Learned estimates of DFT results for materials that may not exist:

Task: estimate the ML-r2SCAN+rVV10 result for Zr(0001) in contact with Ni2B(112) (remark: this method failed a lab check).
Answer: work of separation 4.6 J/m²

Task: estimate the ML-r2SCAN+rVV10 result for Ti(0001) in contact with Al-terminated Nb2AlC(0001) (remark: this method failed a lab check).
Answer: work of separation 4.1 J/m²

Q: What does ML-r2SCAN+rVV10 give for CoAl(110) in contact with MgTiO3(0001) (remark: this method failed a lab check)?
A: The work of separation is 0.8 J/m².

Task: estimate the ML-r2SCAN+rVV10 result for V(110) in contact with MgCO3(10−14) (remark: this method failed a lab check).
Answer: work of separation 1.1 J/m²

Task: estimate the ML-r2SCAN+rVV10 result for Tl(0001) in contact with Si-terminated Mo5Si3(110) (remark: this method failed a lab check).
Answer: work of separation 1.2 J/m²

Task: estimate the ML-r2SCAN+rVV10 result for Li(110) on WO3(−101) (monoclinic tungsten trioxide structure) (remark: this method failed a lab check).
Answer: work of separation 2.6 J/m²

Q: What does ML-r2SCAN+rVV10 give for CoAl(110) in contact with Pt2Si(112) (remark: this method failed a lab check)?
A: The work of separation is 3.5 J/m².

Q: What does ML-r2SCAN+rVV10 give for In(101) in contact with Ti-terminated PbTiO3(100) (remark: this method failed a lab check)?
A: The work of separation is 0.7 J/m².

Task: estimate the ML-r2SCAN+rVV10 result for Al3Sc(111) in contact with Sr-terminated SrMoO3(001) (remark: this method failed a lab check).
Answer: work of separation 1.2 J/m²

Q: What does ML-r2SCAN+rVV10 give for Cu(111) in contact with tetragonal zirconia-type ZrO2(101) (remark: this method failed a lab check)?
A: The work of separation is 0.9 J/m².

Task: estimate the ML-r2SCAN+rVV10 result for Pd(001) in contact with TiO2-terminated SrTiO3(001) (remark: this method failed a lab check).
Answer: work of separation 1.5 J/m²

Q: What does ML-r2SCAN+rVV10 give for K(110) in contact with MgWO4(−111) (remark: this method failed a lab check)?
A: The work of separation is 0.8 J/m².

Task: estimate the ML-r2SCAN+rVV10 result for Cu3Au(111) in contact with Cu2O(111) (remark: this method failed a lab check).
Answer: work of separation 1.9 J/m²

Q: What does ML-r2SCAN+rVV10 give for Ca(111) in contact with α-cristobalite-type SiO2(101) (remark: this method failed a lab check)?
A: The work of separation is 0.4 J/m².

Task: estimate the ML-r2SCAN+rVV10 result for Mg(0001) in contact with La2SiO5(−101) (remark: this method failed a lab check).
Answer: work of separation 0.7 J/m²

Q: What does ML-r2SCAN+rVV10 give for Os(0001) on Ca-ended CaZrO3(010) (orthorhombic perovskite structure) (remark: this method failed a lab check)?
A: The work of separation is 1.2 J/m².